Values estimated by a neural network for real and hypothetical materials (not calculations)

When RbPbCl3 [Pm-3m, No. 221] is calculated with ML-r2SCAN+rVV10, the shear modulus is 9.0 GPa. We ran ML-DFT (r2SCAN) on Th3Ge4Pd2O12 [C2/c, No. 15] and found that its shear modulus is 47.2 GPa. We ran ML-r2SCAN+rVV10 on Ca3Tl4Sn2Sb3 [P2/m, No. 10] and found that its shear modulus is 16.7 GPa. When Si7P2PbAu2C10 [P3m1, No. 156] is calculated with ML-DFT (r2SCAN), the shear modulus is 128 GPa. When Na6NbC2N9 [P21, No. 4] is calculated with ML-r2SCAN+rVV10, the shear modulus is 21.8 GPa. We ran ML-DFT (r2SCAN) on Li5Tl2Co2Ni3Sn3 [P31m, No. 157] and found that its shear modulus is 29.8 GPa. We ran ML-r2SCAN+D4 on Ga6Fe5Se2S12 [P21/c] and found that its shear modulus is 19.3 GPa. We ran ML-DFT (r2SCAN) on Li12Cu8B15C25 [P-6m2] and found that its shear modulus is 115 GPa. We ran ML-DFT (r2SCAN) on KRbSc6In6(NO2)2F40 [Pm] and found that its shear modulus is 22.8 GPa. We ran ML-DFT (r2SCAN) on PuHf21Zr14MnGe22 [Cmcm] and found that its shear modulus is 82 GPa. We ran ML-r2SCAN+rVV10 on ordered ZnTe0.5Se0.5 [P-4m2, No. 115] and found that its shear modulus is 26.9 GPa. We ran ML-r2SCAN+rVV10 on HgNbCl6 [P-31c, No. 163] and found that its shear modulus is 7.1 GPa.